# A fitted model's guesses (not first-principles results)

ML-r²SCAN+rVV10 gives O15H11Br2TiN3 (C2/c) a mdh* of 13.9 m_0. ML-HSE06 gives Ag₃WO₄ (P2/c) a predicted band gap with SOC of 1.00 eV. ML-r²SCAN gives Sr₄Al₁₄CuAu₃ (P4/mmm) a reflectance at a wavelength of 450 nm of 60.9 %. ML-r²SCAN gives MnCu₂Ir₃ (P4/mmm) an interband contribution to ε2 at 5 eV of 6.55.